Values estimated by a neural network:

We ran ML-r²SCAN on orthorhombic Mg3Cu4Ge4 (magnesium copper germanide) in Immm, no. 71 and found that its ωp is 5.14 eV.